Machine-learning estimates, not calculations

{"formula": "P63/mmc Zr2N2S(0001) on P63mc GaN(10-10)", "xc": "ML-r2SCAN+rVV10", "work of separation per unit area [J/m2]": 1.44}
{"formula": "InTe(111) [Fm-3m] covered by Cu3Al(100) [Pmmn]", "xc": "ML-r2SCAN+rVV10", "work of separation per unit area [J/m2]": 1.43}
{"formula": "Ti-ended 312 MAX-structured Ti3AlC2(0001) with a Nb(110) overlayer", "xc": "ML-r2SCAN+rVV10", "remark": "this method has passed no lab check, and failed one on pairs that react", "interface separation energy [J/m2]": 4.43}
{"formula": "P63/m Nb3Te4(10-10) on I-42m Cu2ZnGeS4(001)", "xc": "ML-r2SCAN+rVV10", "remark": "this method failed a lab check: work of separation", "work of separation per unit area [J/m2]": 0.92}
{"formula": "LiC(101) [Immm] covered by Tm(0001) [P63/mmc]", "xc": "ML-r2SCAN+rVV10", "remark": "this method failed a lab check: work of separation", "work of separation per unit area [J/m2]": 1.51}
{"formula": "TiO2(100) [P42/mnm] covered by TaB2(10-12) [P6/mmm]", "xc": "ML-r2SCAN+rVV10", "remark": "this method failed a lab check: work of separation", "work of separation per unit area [J/m2]": 1.93}
{"formula": "R-3c LaCuO3(01-12) on Pnma CaTiO3(100)", "xc": "ML-r2SCAN+rVV10", "remark": "this method failed a lab check: work of separation", "work of separation per unit area [J/m2]": 1.28}
{"formula": "Pm-3m HoHg(100) on I-4 Cu2ZnSnSe4(100)", "xc": "ML-r2SCAN+rVV10", "remark": "this method failed a lab check: work of separation", "work of separation per unit area [J/m2]": 2.99}
{"formula": "AlGa3N4(010) [Cm] [wurtzite (11-20)] covered by Sc2C(0001) [P-3m1]", "xc": "ML-r2SCAN+rVV10", "remark": "this method failed a lab check: work of separation", "work of separation per unit area [J/m2]": 3.08}
{"formula": "Ag3AsS3(11-20) [R3c] covered by CoPt(101) [P4/mmm]", "xc": "ML-r2SCAN+rVV10", "remark": "this method failed a lab check: work of separation", "work of separation per unit area [J/m2]": 1.72}
{"formula": "NbB(010) [Cmcm] covered by Pt2Ge(10-10) [P-62m]", "xc": "ML-r2SCAN+rVV10", "work of separation per unit area [J/m2]": 4.66}
{"formula": "ScB2(11-20) [P6/mmm] covered by ZrIr3(100) [Pm-3m]", "xc": "ML-r2SCAN+rVV10", "work of separation per unit area [J/m2]": 5.43}
{"formula": "Ag(110) [Fm-3m] covered by La(0001) [P63/mmc]", "xc": "ML-r2SCAN+rVV10", "work of separation per unit area [J/m2]": 2.2}
{"formula": "AlNbO4(001) [C2/m] covered by Cu(110) [Fm-3m]", "xc": "ML-r2SCAN+rVV10", "remark": "this method failed a lab check: work of separation", "work of separation per unit area [J/m2]": 0.92}
{"formula": "OsSi(100) [P213] covered by ZrN(100) [Fm-3m]", "xc": "ML-r2SCAN+rVV10", "remark": "this method failed a lab check: work of separation", "work of separation per unit area [J/m2]": 3.97}
{"formula": "Fm-3m Be2C(111) on I-42m Cu2CdSiTe4(103)", "xc": "ML-r2SCAN+rVV10", "work of separation per unit area [J/m2]": 0.58}